{"compound": "KZnAsSe4", "space_group": "I-4", "method": "ML-HSEsol", "formation energy per atom [eV atom⁻¹]": -0.58}